formula; space group; method; result
GeAl₃; P-6m2; ML-r2SCAN; electrical resistivity at 300 K 6 μΩ-cm
TlIn₃AgI₃; I4mm; ML-r2SCAN+rVV10; hole mass 0.28 m_e